Estimates, from a fitted model

Each compound, then its ML-estimated highest optical mode frequency [cm⁻¹]
Rb₄SrTe₃O₁₂ 786
GaIrO₃ (gallium iridium oxide) (R3̄, #148) 689
Li₁.₇₄Mn₃Si₈Pt₁.₂₆ 468
K₂In₂Cl₆ (potassium indium chloride) 282
TlOsF₆ (thallium osmium fluoride) (R3̄, #148) 664
Na₂H₂Au₂S₇ 1309
Cs6Cl4O2 409
Cs₂Er₂Ti₃O₁₀ (cesium erbium titanium oxide) 849
VPbO₄ (vanadium lead oxide) 903
Bi₂TeO₀.₂Se₁.₈ 240
CdO₃P 1086
MnPdCO₃F₂ 1550
CsPbC₂O₆ 1528
TiFeBi0.94Sm0.06SrO6 739
NaAsH₂OF₆ 1934
La₂(SiN₂)₃ 1080